Estimated by a model fitted to DFT

compound	space group	system	method	result
monoclinic HZO	Pc	substitutional Re impurity at the Zr site paired with a Hf vacancy, atomically ordered alloy	ML-predicted HSE06	binding energy (positive if they attract) (Re_Zr(+1) + v_Hf(-4) → Re_Zr–v_Hf(-3)) 0.93 eV
C	Fd-3m	vacancy of C next to interstitial vanadium (V, which isn't a vacancy)	ML-HSE06	binding energy (positive if they attract) (v_C(-1) + vanadium_i(+1) → v_C–vanadium_i(0)) 7.56 eV
4H-silicon carbide	-	substitutional P impurity at the Si site paired with a Si vacancy	ML-HSE06	binding energy (positive if they attract) (Fermi level at the valence band's top) 0.03 eV
zinc oxide	-	Be interstitial paired with a Zn interstitial	estimated HSE06	binding energy (positive if they attract) (Fermi level at the valence band's top) -1.63 eV
m-hafnium oxide	-	substitutional P impurity at the O site paired with a substitutional Sn impurity at the Hf site	ML-estimated HSE06	binding energy (positive if they attract) (between neutral defects) 0.69 eV
m-zirconia	-	substitutional Ca impurity at the Zr site paired with a substitutional Ga impurity at the O site	ML-estimated HSE06	binding energy (positive if they attract) (Ca_Zr(-2) + Ga_O(0) → Ca_Zr–Ga_O(-2)) 0.47 eV